Machine-learning estimates, not calculations

{"formula": "alpha-BeO", "case": "F-Re pair (F_{O}–Re_{Be})", "xc": "ML-estimated HSE06", "remark": "shallow levels aren't counted", "E(2+/+) - E_VBM [eV]": 4.96}
{"formula": "2H-MoS2", "case": "Nb-Sn pair (Nb_{Mo}–Sn_{Mo})", "xc": "ML-estimated HSE06", "remark": "shallow levels aren't counted", "E(2-/3-) - E_VBM [eV]": 1.11}
{"formula": "α-quartz GeO2", "sg": "P3121", "case": "Cd-Ti pair (Cd_{Ge}–Ti_{Ge})", "xc": "ML-HSE06", "remark": "shallow levels aren't counted", "E(+/0) - E_VBM [eV]": 0.73}
{"formula": "β-Ga2O3", "sg": "C2/m", "case": "Cl-Ni pair (Cl_{O}–Ni_{i})", "xc": "estimated HSE06", "remark": "shallow levels aren't counted", "E(3+/2+) - E_VBM [eV]": 2.13}
{"formula": "cubic Sc2O3", "sg": "Ia-3", "case": "Hf on Sc's site next to a vacancy of Sc", "xc": "ML-estimated HSE06", "remark": "shallow levels aren't counted", "E(+/2-) - E_VBM [eV]": 1.56}
{"formula": "hexagonal GaN", "case": "P-vacancy pair (P_{Ga}–Vac_{Ga})", "xc": "estimated HSE06", "remark": "shallow levels aren't counted", "E(2+/+) - E_VBM [eV]": 0.46}
{"formula": "zircon-type ZrSiO4", "case": "F-Mg pair (F_{O}–Mg_{Si})", "xc": "ML-predicted HSE06", "remark": "shallow levels aren't counted", "E(2+/+) - E_VBM [eV]": 0.39}
{"formula": "orthorhombic HfO2", "sg": "Pca21", "case": "Si-Sr pair (Si_{O}–Sr_{Hf})", "xc": "ML-estimated HSE06", "remark": "shallow levels aren't counted", "E(2-/3-) - E_VBM [eV]": 3.94}
{"formula": "m-ZrO2", "case": "Fe-Mo pair (Fe_{Zr}–Mo_{Zr})", "xc": "ML-predicted HSE06", "remark": "shallow levels aren't counted", "E(2+/+) - E_VBM [eV]": 0.88}
{"formula": "cubic Y2O3", "sg": "Ia-3", "case": "Cu-Mn pair (Cu_{i}–Mn_{i})", "xc": "ML-HSE06", "remark": "shallow levels aren't counted", "E(4+/3+) - E_VBM [eV]": 1.55}
{"formula": "w-AlN", "case": "Hf-Cr pair (Hf_{Al}–Cr_{i})", "xc": "ML-HSE06", "remark": "shallow levels aren't counted", "E(0/-) - E_VBM [eV]": 5.14}
{"formula": "theta-Al2O3", "case": "Nb-Fe pair (Nb_{Al}–Fe_{i})", "xc": "ML-HSE06", "remark": "shallow levels aren't counted", "E(5+/4+) - E_VBM [eV]": 0.06}
{"formula": "4H-SiC", "case": "La incorporated on the C sublattice next to vanadium incorporated on the Si sublattice", "xc": "estimated HSE06", "remark": "shallow levels aren't counted", "E(0/-) - E_VBM [eV]": 2.41}
{"formula": "zinc-blende Si0.5Ge0.5", "case": "Al-In pair (Al_{Ge}–In_{Ge}), ordered alloy structure", "xc": "ML-predicted HSE06", "remark": "shallow levels aren't counted", "E(0/-) - E_VBM [eV]": 0.07}
{"formula": "A-type La2O3", "case": "B-N pair (B_{La}–N_{O})", "xc": "ML-HSE06", "remark": "shallow levels aren't counted", "E(3+/2+) - E_VBM [eV]": 2.15}
{"formula": "orthorhombic Si2N2O", "sg": "Cmc21", "case": "Ge-I pair (Ge_{Si}–I_{O})", "xc": "ML-estimated HSE06", "remark": "shallow levels aren't counted", "E(-/3-) - E_VBM [eV]": 6.26}
{"formula": "diamond cubic Si", "sg": "Fd-3m", "case": "Pd on Si's site next to interstitial Fe", "xc": "ML-estimated HSE06", "remark": "shallow levels aren't counted", "E(0/-) - E_VBM [eV]": 0.95}
{"formula": "cubic GaAs", "case": "Nb-Zn pair (Nb_{Ga}–Zn_{Ga})", "xc": "ML-predicted HSE06", "remark": "shallow levels aren't counted", "E(+/0) - E_VBM [eV]": 0.67}
{"formula": "h-BN", "sg": "P63/mmc", "case": "Be on B's site next to Sc on B's site", "xc": "estimated HSE06", "remark": "shallow levels aren't counted", "E(0/-) - E_VBM [eV]": 1.69}
{"formula": "zinc-blende ZnS", "sg": "F-43m", "case": "Cl-Co pair (Cl_{S}–Co_{i})", "xc": "surrogate HSE06", "remark": "shallow levels aren't counted", "E(+/0) - E_VBM [eV]": 2.63}
{"formula": "rhombohedral LaAlO3", "sg": "R-3c", "case": "O-Sc pair (O_{La}–Sc_{Al})", "xc": "estimated HSE06", "remark": "shallow levels aren't counted", "E(3-/4-) - E_VBM [eV]": 4.53}
{"formula": "wurtzite ZnO", "sg": "P63mc", "case": "interstitial Cu next to interstitial N", "xc": "ML-estimated HSE06", "remark": "shallow levels aren't counted", "E(3+/2+) - E_VBM [eV]": 0.03}
{"formula": "zinc-blende ZnSe", "sg": "F-43m", "case": "N on Se's site next to interstitial Mn", "xc": "ML-HSE06", "remark": "shallow levels aren't counted", "E(2+/+) - E_VBM [eV]": 0.48}
{"formula": "2H-WS2", "sg": "P63/mmc", "case": "Mg on W's site next to Si on W's site", "xc": "ML-predicted HSE06", "remark": "shallow levels aren't counted", "E(0/-) - E_VBM [eV]": 0.36}
{"formula": "β-Si3N4", "sg": "P63/m", "case": "Fe-O pair (Fe_{Si}–O_{i})", "xc": "ML-HSE06", "remark": "shallow levels aren't counted", "E(0/-) - E_VBM [eV]": 1.37}
{"formula": "α-quartz SiO2", "sg": "P3221", "case": "interstitial K next to interstitial K", "xc": "surrogate HSE06", "remark": "shallow levels aren't counted", "E(2+/0) - E_VBM [eV]": 5.05}
{"formula": "cassiterite (SnO2)", "case": "C-Mg pair (C_{Sn}–Mg_{Sn})", "xc": "estimated HSE06", "remark": "shallow levels aren't counted", "E(2+/+) - E_VBM [eV]": 0.21}
{"formula": "zinc-blende BAs", "case": "Na-Si pair (Na_{B}–Si_{B})", "xc": "ML-predicted HSE06", "remark": "shallow levels aren't counted", "E(0/-) - E_VBM [eV]": 0.73}
{"formula": "zinc-blende AlAs", "sg": "F-43m", "case": "C on As's site next to Sr on Al's site", "xc": "ML-predicted HSE06", "remark": "shallow levels aren't counted", "E(-/2-) - E_VBM [eV]": 1.07}
{"formula": "cubic MgO", "sg": "Fm-3m", "case": "vacancy-vacancy pair (Vac_{Mg}–Vac_{O})", "xc": "ML-HSE06", "remark": "shallow levels aren't counted", "E(+/0) - E_VBM [eV]": 0.41}
{"formula": "zinc-blende InP", "case": "As-Sr pair (As_{In}–Sr_{In})", "xc": "ML-estimated HSE06", "remark": "shallow levels aren't counted", "E(0/-) - E_VBM [eV]": 1.16}
{"formula": "HfZrO4", "sg": "Pc", "case": "Be on Hf's site next to Fe on Hf's site, an ordered alloy", "xc": "surrogate HSE06", "remark": "shallow levels aren't counted", "E(-/2-) - E_VBM [eV]": 1.49}